# Machine-learning estimates (not simulated directly)

La5Y in Cmcm, orthorhombic, (041)-oriented surface by ML-LDA => work function 3.22 eV
Zr5Si4 in P41212, (112) surface by ML-r2SCAN => work function 3.77 eV
Ca2Pd6Y7 in R3, rhombohedral, (0001)-oriented surface by ML-r2SCAN => work function 2.78 eV
BrSbSn in P63/mmc, hexagonal, (11-22)-oriented surface by ML-r²SCAN+rVV10 => work function 4.57 eV
KNb2Se4 in P21/m, monoclinic, (001)-oriented surface by ML-PBEsol => work function 1.57 eV
Al2BaSn2 in I4/mmm, tetragonal, (105)-oriented surface by ML-r2SCAN => work function 3.45 eV
AuBi3P2 in Im-3m, cubic, (211)-oriented surface by ML-r²SCAN+rVV10 => work function 4.33 eV
LaPPt3 in P4/nmm, tetragonal, (100)-oriented surface by ML-r2SCAN => work function 4.05 eV
Ti5CuY3 in P63/mcm, (0001) surface by ML-r²SCAN+rVV10 => work function 3.31 eV
Dy3InMg in Cmcm, orthorhombic, (100)-oriented surface by ML-r2SCAN => work function 3.43 eV
CdCsTe3Zn in P-3m1, trigonal, (10-18)-oriented surface by ML-r²SCAN+rVV10 => work function 4.62 eV
Pt5Se3Te in P3m1, trigonal, (10-10)-oriented surface by ML-r²SCAN+rVV10 => work function 5.11 eV